Surrogate-model predictions

Task: estimate the ML-r²SCAN+rVV10 result for P63/mmc Zr3Al3C5(0001) on I-42d ZnSnAs2(101) (remark: this method failed a lab check: work of separation).
Answer: interfacial work of separation 1.58 J m-2

Q: What does ML-r²SCAN+rVV10 give for IrGe$_{4}$(0001) (P3$_{1}$21) deposited on HfO$_{2}$(111) (Fm-3m) (remark: this method failed a lab check: work of separation)?
A: The interfacial work of separation is 0.93 J m-2.